Estimated by a model fitted to DFT

estimated r²SCAN+rVV10 predicts that tetragonal CrO2(110)/cubic MgRh2O4(110) (remark: this method failed a lab check: work of separation) has an interface separation energy of 2.45 J/m^2. estimated r²SCAN+rVV10 gives the Au(111)/B-ended ScB2(0001) interface (remark: this method has passed no lab check, and failed one on pairs that react) a work of interfacial separation per unit area of 2.66 J/m^2. estimated r²SCAN+rVV10 gives hexagonal HfB2(10-11)/orthorhombic BaCeO3(001) (remark: this method failed a lab check: work of separation) an interface separation energy of 2.12 J/m^2. estimated r²SCAN+rVV10 gives cubic ZrRh3(110)/B2 HoMg(110) an interface separation energy of 4.26 J/m^2. estimated r²SCAN+rVV10 predicts that δ-Ni2Si(100)/tetragonal Ba4As2O(001) (remark: this method failed a lab check: work of separation) has an interface separation energy of 1.95 J/m^2. estimated r²SCAN+rVV10 predicts that MAX-phase Ti2AlN(10-10)/tetragonal TiSb2(110) has an interface separation energy of 1.41 J/m^2. estimated r²SCAN+rVV10 predicts that orthorhombic NbB(010)/B2 TbMg(110) has an interface separation energy of 3 J/m^2. estimated r²SCAN+rVV10 gives orthorhombic YSi(010)/monoclinic Ni5Ge3(100) an interface separation energy of 3.09 J/m^2. estimated r²SCAN+rVV10 predicts that the Pb(001)/YAlO3(010) interface (remark: this method failed a lab check: a work of adhesion's change between two substrates) has a work of interfacial separation per unit area of 1.11 J/m^2. estimated r²SCAN+rVV10 predicts that cubic ThN(111)/orthorhombic Ca3GeO(121) (remark: this method failed a lab check: work of separation) has an interface separation energy of 1.15 J/m^2. estimated r²SCAN+rVV10 gives cubic Mo3Ge(100)/tetragonal VNi3(001) an interface separation energy of 4.97 J/m^2. estimated r²SCAN+rVV10 predicts that Na(110) on Sr-ended SrHfO3(010) (orthorhombic perovskite structure) (remark: this method failed a lab check: a work of adhesion's change between two substrates) has a work of interfacial separation per unit area of 0.53 J/m^2. estimated r²SCAN+rVV10 gives cubic Co2MnSi(111)/α-Ga(100) an interface separation energy of 3.41 J/m^2. estimated r²SCAN+rVV10 gives cubic YB12(111)/tetragonal MoSi2(110) an interface separation energy of 4.1 J/m^2. estimated r²SCAN+rVV10 gives FeB-type ZrGe(001)/L12 VIr3(110) an interface separation energy of 3.98 J/m^2. estimated r²SCAN+rVV10 predicts that tetragonal FePt(100)/PuBr3-type DyCl3(010) (remark: this method failed a lab check: work of separation) has an interface separation energy of 0.88 J/m^2.